Crystal; Space group; Functional; Remark; Result
Mn2ZnSc; P63/mmc; ML-r2SCAN; -; largest site-resolved magnetic moment 3.76 Bohr magnetons
CsRbBe2Bi2Se6; C2; ML-r2SCAN+rVV10; -; volume per atom 29.9 Å³ per atom
Mn2CuAuN; P4/mmm; ML-r2SCAN; -; current spin polarisation P 18 %
Sc3NiPd; P21/m; ML-r2SCAN; -; ρ 5.31 g/cc
Tl6Si4Mo6Pb3O38; C2/c; ML-r2SCAN+U; -; maximum sphere-projected spin moment 0.62 Bohr magnetons
NiCoVO5; C2/c; ML-r2SCAN+U and HSE06; -; frequency of the highest polar LO mode 908 1/cm
Rh3Nb2Ga3; Cmmm; ML-r2SCAN; -; −ε1/ε2 at 633 nm 0.02
Ir2PdGe2; Pm; ML-r2SCAN; -; √⟨v_F²⟩ 4.82 ×10⁵ m/s
Ba7Y6SeF30; R-3; ML-r2SCAN; -; electron effective mass in the ab plane 17.4 m_e
ZnSe(110) on top of SrTa4O11(11-20); -; ML-r2SCAN+rVV10; -; minimum interfacial distance 1.95 Å
amorphous Si0.66Nb0.25Al0.09O0.832N0.832; -; ML-r2SCAN with HSE06's shift; "a learned potential made the glass; this method failed a lab check"; refractive index at 633 nm 2.032
Na3Cu3As2; R-3m; ML-r2SCAN shifted to the HSE06 gap; -; ordinary-ray index of refraction at a wavelength of 589 nm 4.27